amorphous La0.6Zn0.4O1.7/4H-SiC stack by ML-r2SCAN with hybrid band edges (remark: a learned potential made the glass; this method failed a lab check) => conduction band offset (insulator relative to the semiconductor) -0.26 eV